Neural-network predictions for possibly hypothetical materials (not first-principles results).

Within ML-r2SCAN+rVV10, the CdSnSe$_{3}$ bilayer (remark: this method failed a lab check) is found to have a reversible work of separation per unit interface area of 0.279 J m⁻².
Within ML-r2SCAN+rVV10, Zr3NbO (Pm-3m) is found to have a predicted band gap of 0.00 eV.